| Compound | Symmetry | System | Theory | Remark | Result |
|---|---|---|---|---|---|
| SrAl2Si3S10 | P4/mcc | Si vacancy, in the growth that favours it most | ML-r2SCAN with HSE06 band edges | further charges may be stable | formation energy with the Fermi level at midgap 2.06 eV |
| ordered Al2CSe0.5S0.5 | I-4 | Al vacancy (V_Al), optimal growth conditions for forming the defect | ML-r2SCAN with HSE06 band edges | further charges may be stable | formation energy with the Fermi level at midgap 4.83 eV |
| AsB13C2 | Imma | interstitial H, in the growth that favours it most | ML-r2SCAN with HSE06 band edges | further charges may be stable | formation energy with the Fermi level at midgap 1.77 eV |
| Ba2HfO4 | I4/mmm | N replacing O (N_O), optimal growth conditions for forming the defect | ML-r2SCAN with HSE06 band edges | further charges may be stable | formation energy with the Fermi level at midgap 1.21 eV |
| Al3CdTe4 | Cmcm | Te vacancy, in the growth that favours it most | ML-r2SCAN with HSE06 band edges | further charges may be stable | formation energy with the Fermi level at midgap 1.74 eV |
| Ag2ZnIn2S5 | Cm | Al replacing Zn (Al_Zn), optimal growth conditions for forming the defect | ML-r2SCAN with HSE06 band edges | further charges may be stable | formation energy with the Fermi level at midgap 0.13 eV |
| Ta2Ni3S8 | Pbam | Mn replacing Ni (Mn_Ni), optimal growth conditions for forming the defect | ML-r2SCAN with HSE06 band edges | further charges may be stable | formation energy with the Fermi level at midgap 0.18 eV |
| Sc3GaTe6 | Cmc2_1 | Ga vacancy (V_Ga), optimal growth conditions for forming the defect | ML-r2SCAN+rVV10 with HSE06 band edges | further charges may be stable | formation energy with the Fermi level at midgap 0.81 eV |
| BeCeP2 | I-42d | Li on Be's site, in the growth that favours it most | ML-r2SCAN with HSE06 band edges | further charges may be stable | formation energy with the Fermi level at midgap 0.61 eV |
| Cd2Zn2TeSe3 | C2 | N on Se's site | an ML model of the study of a defect (r2SCAN+rVV10, against HSE06's band edges) | further charges may be stable | energy of formation of the defect with the Fermi energy at the gap centre, in the growth limit that favours it 2.24 eV |
| Cu4TiS4 | I-42m | Ti vacancy, in the growth that favours it most | ML-r2SCAN+rVV10 with HSE06 band edges | further charges may be stable | formation energy with the Fermi level at midgap 1.53 eV |
| AgAlSePo | Cc | Ag vacancy (V_Ag), optimal growth conditions for forming the defect | ML-r2SCAN with HSE06 band edges | further charges may be stable | formation energy with the Fermi level at midgap 0.14 eV |
| Na3NbO4 | I-43m | Mg interstitial defect (Mg_i), optimal growth conditions for forming the defect | ML-r2SCAN with HSE06 band edges | further charges may be stable | formation energy with the Fermi level at midgap -0.40 eV |
| LiZrNiAl | F-43m | H interstitial defect (H_i), optimal growth conditions for forming the defect | ML-r2SCAN with HSE06 band edges | further charges may be stable | formation energy with the Fermi level at midgap 0.99 eV |
| ordered Ga0.75Al0.25N | Cm | Pt replacing N (Pt_N), optimal growth conditions for forming the defect | ML-r2SCAN with HSE06 band edges | further charges may be stable | formation energy with the Fermi level at midgap 4.74 eV |
| Ni15Ge3C2S12O8 | P-1 | antisite Ni on the Ge sublattice (Ni_Ge), optimal growth conditions for forming the defect | ML-r2SCAN with HSE06 band edges | further charges may be stable | formation energy with the Fermi level at midgap 1.27 eV |
| SiS2 | P-3m1 | Li interstitial defect (Li_i) | an ML model of the study of a defect (r2SCAN+rVV10, against HSE06's band edges) | further charges may be stable | energy of formation of the defect with the Fermi energy at the gap centre, in the growth limit that favours it -0.21 eV |
| K2SrUSe4 | P2/m | native Se interstitial (Se_i), optimal growth conditions for forming the defect | ML-r2SCAN+rVV10 with HSE06 band edges | further charges may be stable | formation energy with the Fermi level at midgap 1.32 eV |
| CaRb2SiS4 | Pm | Si vacancy (V_Si), optimal growth conditions for forming the defect | ML-r2SCAN with HSE06 band edges | further charges may be stable | formation energy with the Fermi level at midgap 1.32 eV |
| wurtz-kesterite Cu2ZnSiS4 | - | Sr replacing S (Sr_S), optimal growth conditions for forming the defect | ML-r2SCAN with HSE06 band edges | further charges may be stable | formation energy with the Fermi level at midgap 4.28 eV |
| Cu3GaAl2Se6 | C2 | Fe on Cu's site, in the growth that favours it most | ML-r2SCAN with HSE06 band edges | further charges may be stable | formation energy with the Fermi level at midgap 0.53 eV |
| PbO | P4/nmm | La replacing Pb (La_Pb), optimal growth conditions for forming the defect | ML-r2SCAN+rVV10 with HSE06 band edges | further charges may be stable | formation energy with the Fermi level at midgap 1.16 eV |
| CdIn2GeAs4 | I-42m | Zn replacing In (Zn_In), optimal growth conditions for forming the defect | ML-r2SCAN+rVV10 with HSE06 band edges | further charges may be stable | formation energy with the Fermi level at midgap 0.39 eV |
| ScNiBi | F-43m | Pb replacing Bi (Pb_Bi), optimal growth conditions for forming the defect | ML-r2SCAN with HSE06 band edges | further charges may be stable | formation energy with the Fermi level at midgap -0.29 eV |